Neural-network predictions for materials that may not exist:

At the ML-r²SCAN level, SrRu₂O₆ [P6₃/mcm] shows a mh* of 3.2 m_0.

According to ML-r2SCAN+rVV10, Na₂Sn(ScO₃)₂ [P3̄] has a mh* of 4 m_0.

According to ML-r2SCAN+U, WPO₅ [P2₁2₁2₁] has a mh* of 3 m_0.

According to ML-r2SCAN+rVV10, ordered Mg₀.₄Hg₀.₆Ag₂GeTeS₃ [Cm] has a mh* of 1.0 m_0.

According to ML-r2SCAN+U, Sr₃Li₄Mn₃Cr₂O₁₅ [P1̄] has a mh* of 7 m_0.

According to ML-r²SCAN, K₅Na₂NdF₁₀ [Pnma] has a mh* of 19 m_0.

According to ML-r²SCAN, Na7NbAsIO8 [F-43m] has a mh* of 22 m_0.

According to ML-r²SCAN, YbNb₂Bi₂SbO₁₁ [P31m] has a mh* of 4 m_0.

At the ML-r2SCAN+rVV10 level, Ba₃Sr₃Sb₃IBr₂ [P2] shows a mh* of 0.9 m_0.

At the ML-r2SCAN+U level, FeGeF₇ [P2₁/m] shows a mh* of 12 m_0.

At the ML-r²SCAN level, FrZn₂HP₂O₈ [Cmce] shows a mh* of 7 m_0.

At the ML-r²SCAN level, IrAs2 [P21/c] shows a mh* of 0.4 m_0.

According to ML-r2SCAN+rVV10, LiCdInSe₃ [Cm] has a mh* of 0.8 m_0.

According to ML-r²SCAN, SrBeNiB2O6 [Immm] has a mh* of 3.2 m_0.

At the ML-r2SCAN+rVV10 level, K₂RbBr₃ [P3̄m1] shows a mh* of 4 m_0.

At the ML-r²SCAN level, CeMgSc2N4 [Cmcm] shows a mh* of 1.0 m_0.

According to ML-r²SCAN, Eu₂MgZrO₆ [P2₁/c] has a mh* of 9 m_0.

According to ML-r²SCAN, ThSeF₂ [Pmmn] has a mh* of 0.7 m_0.

At the ML-r2SCAN+rVV10 level, VSCl [C2/m] shows a mh* of 4 m_0.

At the ML-r2SCAN+rVV10 level, Cs₂Zn₂HgTeS₃ [Cm] shows a mh* of 0.9 m_0.

According to ML-r²SCAN, TlLaO2 [Fd-3m] has a mh* of 0.8 m_0.

At the ML-r²SCAN level, Ca₂ZrSnN₄ [R3̄m] shows a mh* of 0.8 m_0.

According to ML-r2SCAN+U, CoV₃(PO₄)₆ [P1] has a mh* of 11 m_0.

At the ML-r2SCAN+U level, Sr₁₁LaAl₆Mo₆O₃₆ [P1] shows a mh* of 5 m_0.

According to ML-r²SCAN, Y₃CoAlS₇ [P6₃] has a mh* of 4 m_0.

According to ML-r²SCAN, ordered Ba₀.₅Sr₀.₅Zr₀.₀₆₂₅Ti₀.₉₃₇₅O₃ [I4mm] has a mh* of 1.7 m_0.

According to ML-r2SCAN+rVV10, averaged at 300 K, YErS₃ [R3m] has an avg. mh* of 0.9 m_0.

According to ML-r2SCAN+rVV10, CsBiP₂S₆ [P2₁] has a mh* of 3.0 m_0.

According to ML-r2SCAN+U+rVV10, TlMnAsCl₆ [P4̄m2] has a mh* of 1.9 m_0.

According to ML-r2SCAN+rVV10, ordered K₀.₆Na₀.₄Cl [C2/m] has a mh* of 4 m_0.

According to ML-r²SCAN, CaCu₃Ga₂Ta₂O₁₂ [Pn3̄] has a mh* of 9 m_0.

At the ML-r²SCAN level, NaZn₄As₃ [R3̄m] shows a mh* of 0.5 m_0.